These calculated values have been blurred a little, so none is exact

4H-SiC (P63mc), substitutional C on the Si sublattice paired with a N_i interstitial; approximate HSE06 (remark: the host may rearrange around C_Si–N_i(+3); C_Si–N_i can rearrange into a lower defect; N_i can rearrange into a lower defect); binding energy (positive if they attract) (C_Si(0) + N_i(+2) + h⁺ → C_Si–N_i(+3)): 3.68 eV
2H-WS2 (P63/mmc), complex of chlorine in place of one sulfur atom and a V_S vacancy; approximate HSE06; binding energy (positive if they attract) (between neutral defects): 0.8 eV
zinc-blende GaAs, first-neighbour pair formed by the Sn-on-Ga substitution and the Si-on-As substitution; approximate HSE06; binding energy for E_F pinned at mid-gap: 0.5 eV
silicon, Pt atom occupying a Si site next to Zn on the Si site; approximate HSE06; neutral-state association energy: 1.38 eV